# A fitted model's guesses for materials that may not exist (not simulated directly)

* glassy silicon yttrium oxynitride (Y/(Si+Y) = 0.39, N/(N+O) = 0.28): ML-r2SCAN meta-GGA (remark: a learned potential made the glass) predicted energy gap including band tails 3.66 eV
* glassy Al0.36Ta0.33Si0.31O1.98: ML-HSE06 hybrid DFT (remark: a learned potential made the glass) predicted energy gap including band tails 4.91 eV